# Approximate values from a learned model for known or invented materials

ML-hybrid DFT (HSE06) run on FrNiCoF6 (space group Imma) finished: predicted Eg = 2.5 eV
ML-HSE06+D3 run on BaGa4Se7 (space group Pc) finished: predicted Eg = 2.7 eV
ML-hybrid DFT (HSE06) run on BaPdSi (space group P213) finished: predicted Eg = 0.0 eV
ML-hybrid DFT (HSE06) run on HfNiAs2 (space group P4/nmm) finished: predicted Eg = 0.0 eV
ML-hybrid DFT (HSE06) run on Ag3Y3Te2O12 (space group Ia-3d) finished: predicted Eg = 2.8 eV
ML-HSE06+D3 run on Ag2InAlTe2Se2 (space group C2) finished: predicted Eg = 1.5 eV
ML-hybrid DFT (HSE06) run on GaSeBr (space group Pm) finished: predicted Eg = 3.1 eV
ML-hybrid DFT (HSE06) run on FrCdAs2P2 (space group I4/mmm) finished: predicted Eg = 0.7 eV
an ML model of an optimally tuned hybrid with spin-orbit coupling run on Ba4Ga6O13 (space group C2) finished: predicted Eg = 5.7 eV
ML-hybrid DFT (HSE06) run on Ba(VSe)2(AsSe4)2 (space group P21/c) finished: predicted Eg = 1.7 eV
ML-G0W0 with spin-orbit coupling run on LiSbO2 (space group P63/mmc) finished: predicted Eg = 3.7 eV
ML-hybrid DFT (HSE06) run on Cs4TiSe2O2 (space group Pc) finished: predicted Eg = 3.6 eV